Machine-learning estimates, not calculations

Crystal  Method  Remark  Result
Pd(100) (Fm-3m) covered by Ti2C(100) (Fd-3m)  ML-estimated r2SCAN+rVV10  -  separation work 4.21 J/m2
Zr3AlN(021) (Cmcm) covered by Hf3AlN(021) (Cmcm)  ML-estimated r2SCAN+rVV10  -  separation work 4.81 J/m2
K3Sb(0001) (P6_3/mmc) covered by TiGe2(010) (Fddd)  ML-estimated r2SCAN+rVV10  this method failed a lab check: work of separation  separation work 0.56 J/m2
Ru7B3(0001) (P6_3mc) covered by Cu(100) (Fm-3m)  ML-estimated r2SCAN+rVV10  -  separation work 3.84 J/m2
NbN(100) (Fm-3m) covered by Ti2InN(0001) (P6_3/mmc)  ML-estimated r2SCAN+rVV10  -  separation work 3.76 J/m2
Nb6C5(110) (C2/m) covered by HfB2(0001) (P6/mmm)  ML-estimated r2SCAN+rVV10  -  separation work 4.58 J/m2
BN(0001) (P6_3/mmc) covered by ZnGeAs2(110) (I-42d)  ML-estimated r2SCAN+rVV10  -  separation work 0.27 J/m2
GeTe(100) (Fm-3m) covered by RbHoSe2(10-11) (R-3m)  ML-estimated r2SCAN+rVV10  -  separation work 0.43 J/m2
TmIn3(110) (Pm-3m) covered by Y4C5(110) (Pbam)  ML-estimated r2SCAN+rVV10  -  separation work 1.63 J/m2
Ir2Si(001) (Pnma) covered by Dy(10-10) (P6_3/mmc)  ML-estimated r2SCAN+rVV10  -  separation work 4.49 J/m2
P4/mbm Hf3Si2(100) on F-43m CuCl(110)  ML-estimated r2SCAN+rVV10  this method failed a lab check: work of separation  separation work 2.53 J/m2
R-3m LaCuO2(01-12) on C2/m Y2Si2O7(010)  ML-estimated r2SCAN+rVV10  -  separation work 1.1 J/m2
La2O2Te(103) (I4/mmm) covered by RbLuSe2(10-14) (R-3m)  ML-estimated r2SCAN+rVV10  -  separation work 1.06 J/m2
GeO2(100) (P4_2/mnm) covered by TiB2(10-12) (P6/mmm)  ML-estimated r2SCAN+rVV10  this method failed a lab check: work of separation  separation work 2.34 J/m2
PbTiO3(100) (Pm-3m) covered by BaHBr(001) (P4/nmm)  ML-estimated r2SCAN+rVV10  -  separation work 0.39 J/m2
RuAl(110) coating on Si3N4(0001) (α-silicon nitride type)  ML-estimated r2SCAN+rVV10  this method failed its lab check  ideal work of separation (W_sep) 2.21 J/m2
MgCN2(01-12) (R-3m) covered by Al(100) (Fm-3m)  ML-estimated r2SCAN+rVV10  this method failed a lab check: work of separation  separation work 0.39 J/m2
P213 RhSi(100) on Pm-3m Ca3SnO(100)  ML-estimated r2SCAN+rVV10  this method failed a lab check: work of separation  separation work 1.54 J/m2
B6O(10-11) (R-3m) covered by Ca3VN3(001) (Cmcm)  ML-estimated r2SCAN+rVV10  -  separation work 3 J/m2
LaCuO2(01-12) (R-3m) covered by Ir(111) (Fm-3m)  ML-estimated r2SCAN+rVV10  this method failed a lab check: work of separation  separation work 1.63 J/m2
HoTe(100) (Fm-3m) covered by AlB2(10-12) (P6/mmm)  ML-estimated r2SCAN+rVV10  -  separation work 1.72 J/m2
Ti2GaN(0001) (P6_3/mmc) covered by Hf2Ge(211) (I4/mcm)  ML-estimated r2SCAN+rVV10  -  separation work 4.12 J/m2
V(110) coating on shcherbinaite-structured V2O5(001)  ML-estimated r2SCAN+rVV10  this method failed a lab check: a work of adhesion's change between two substrates  ideal work of separation (W_sep) 3.83 J/m2
Y2Ti2O7(110) (Fd-3m) covered by Ge(110) (Fd-3m)  ML-estimated r2SCAN+rVV10  -  separation work 0.85 J/m2